Na<sub>2</sub>Ca<sub>2</sub>TaAs<sub>5</sub> in P4<sub>2</sub>/m | ML-DFT (r2SCAN) | predicted energy band gap 0.8 eV
(P<sub>2</sub>O<sub>5</sub>)<sub>0.408</sub>(MgO)<sub>0.592</sub> glass | ML-r2SCAN+rVV10 (remark: a learned potential made the glass) | gravimetric density 2.7 g/cm^3